| formula | space group | system | theory | remark | result |
|---|---|---|---|---|---|
| Os(0001) in contact with CeO2(110) | - | - | ML-r²SCAN+rVV10 with HSE06 band edges | - | ΦBn 0.8 eV |
| MgGa4As4S | R3m | - | ML-HSE06 with spin-orbit coupling where it matters, over all directions | - | electron effective mass m* 0.10 m_e |
| SrCoIn4 | Cmcm | - | ML-r2SCAN meta-GGA | - | heat of formation -0.3 eV atom⁻¹ |
| Pd7HfSi2 | I4/mmm | neutral Pd vacancy, Pd-rich | ML-r2SCAN meta-GGA | - | defect formation enthalpy ΔHf 1.6 eV |
| β-Al0.5Ga1.5O3/β-Lu0.5In0.5GaO3 on β-Ga2O3(001) | - | - | an ML model of a dielectric-dependent hybrid + SOC | this method failed a lab check | barrier height for electrons going from β-Al0.5Ga1.5O3 to β-Lu0.5In0.5GaO3 -0.4 eV |
| GaAs | P6_3mc | Li-on-Ga substitution | ML-HSE06 hybrid DFT | further charges may be stable | (−/0) defect level above the top of the valence band 0.0 eV |
| Ge with an amorphous Si0.8Sc0.2O1.9 overlayer | - | - | ML-r²SCAN with hybrid band edges | a learned potential made the glass; this method failed a lab check | barrier height for electrons going from Ge to Si0.8Sc0.2O1.9 4.2 eV |
| NaGaPdO4(112) surface | I-4 | - | ML-r2SCAN meta-GGA | - | surface energy 1.1 J m-2 |
| beta-W | - | dilute Mn solute | ML-r2SCAN meta-GGA | - | enthalpy of dissolution of the solute from its elemental form 0.5 eV |
| InxGa1−xSb (x = 0.1875)/In0.6875Al0.3125As0.875Sb0.125 (substrate: InAs(001)) | - | - | ML-HSE06 + SOC | this method failed a lab check | barrier height for electrons going from In0.1875Ga0.8125Sb to In0.6875Al0.3125As0.875Sb0.125 -0.4 eV |
| Lu2S3(010) surface | Pbcn | from the bulk band edges | ML-r²SCAN+rVV10 | - | IP 6.2 eV |
| La2GaH2(010) surface | Cmcm | - | ML-r2SCAN meta-GGA | - | workfunction 2.5 eV |